These calculated values have been blurred a little, so none is exact.

The short answer is that the approximate DFT-HSE06 segregation energy from bulk Si for Ga_Ge or Ga_Si at the Si₀.₇₅Ge₀.₂₅/Si(110) interface (1.19·10¹⁴ at./cm²) (remark: the alloy is an ordered stand-in) is about -0.20 eV.
When F on O's site next to interstitial H in α-quartz GeO2 (P3121) is treated with approximate DFT-HSE06, the (0/2+) defect level above the top of the valence band is 3.6 eV.
For a system consisting of Fm3̄m Li₃Sb (111) on top of I4₁22 CdAs₂ (100), the approximate r2SCAN+rVV10 with HSE06 band edges conduction band offset (Li₃Sb relative to CdAs₂) is about 0.67 eV.
Approximate r2SCAN+rVV10 with HSE06 band edges conduction band offset (GaS relative to Sb₂Te₂Se) for a bilayer with GaS on top of Sb₂Te₂Se: about 1.1 eV.
The approximate DFT-HSE06 barrier to migration along the (0 0 1) plane for Sn migration by the interstitial mechanism in GeO2 (P42/mnm, rutile, charge +2) (remark: r2SCAN's barrier changed by -0.31 eV from the smaller supercell to the larger, so it may not be converged in the cell's size; In r2SCAN, at the highest saddle, a mostly filled level lies 0.25 eV above the host's conduction edge, so with that method's gap the defect may not hold this charge there) is 3.27 eV.
Method: approximate r2SCAN+rVV10 with HSE06 band edges; property: valence band offset (ZrCoBi relative to PdS); structure: F-43m ZrCoBi(100) on P42/m PdS(001); value: 0.87 eV.
In approximate HSE06 (Ansatz, on a learned potential's structure, coarse mesh), the E_seg per defect associated with the Cu Σ3(111) GB with O substituting for Cu at the tight site in a 7× supercell is about 0.28 eV.
Evaluating the vacancy formation energy (E_vf) for tantalum-vacancy-assisted migration of tantalum-site palladium in Ta (Im3̄m, #229, bcc) with approximate DFT-r2SCAN gives 3.1 eV.
If you need the metastable (3-/2-) defect level above the top of the valence band for O_N in sinoite (Si₂N₂O) (remark: some electrons of O_N(-3) may be the host's own), approximate DFT-r2SCAN gives 5.0 eV.
The approximate DFT-HSE06 prediction for the E_b (positive means attraction) for neutral pair from neutral constituents of the Ta_Hf-Sc_Hf complex in m-HfO₂ is about 4.62 eV.
The approximate DFT-r2SCAN functional places the migration barrier in all three dimensions for Zr migration by the interstitial mechanism in InP (F-43m, zinc-blende, charge +4) at 2.44 eV.
Estimated valence band offset (PtSe₂ relative to Mo₀.₇₅W₀.₂₅S₂) for Mo0.75W0.25S2 on PtSe2 (remark: this method failed a lab check: barrier for holes) (approximate r2SCAN+rVV10 with HSE06 band edges): 0.65 eV.
The short answer is that the approximate r2SCAN+rVV10 with HSE06 band edges valence band offset (In₂Se₃-up relative to ZrNI) for a bilayer with ZrNI on top of In2Se3-up (remark: unreliable, as it has next to no gap; this method failed a lab check: barrier for holes) is about -0.72 eV.
Entry for Cl on O's site next to Zn on Al's site in α-Al2O3 (R-3c): approximate DFT-HSE06 (1+/2+) defect level below the bottom of the conduction band = 7.70 eV.
When the junction between β-(Al₀.₃₇₅Ga₀.₆₂₅)₂O₃ and β-Al₁.₂₅In₀.₅Ga₀.₂₅O₃ on a (010) β-Ga₂O₃ substrate (remark: this method failed a lab check: barrier for holes) is treated with approximate dielectric-dependent hybrid + SOC, the valence band offset (β-Al₀.₇₅Ga₁.₂₅O₃ relative to β-Al₁.₂₅In₀.₅Ga₀.₂₅O₃) is about 0.17 eV.
As for Mn in place of Ga or In at the interface of In0.5Ga0.5As on InP(001) (1.43×10¹⁴ per cm²), the dopant energy at the interface relative to that in bulk InP with approximate DFT-HSE06 comes out at about -0.17 eV.
Estimated ΔE_seg (bulk reference) for Sn_i in the a-Ti₀.₅₀Si₀.₅₀ layer of a contact to Si (site 2, coordination 3 Ti + 6 Si, sample 1) (approximate r2SCAN (Ansatz, unrelaxed, spin orbit: False)): 5.7 eV.
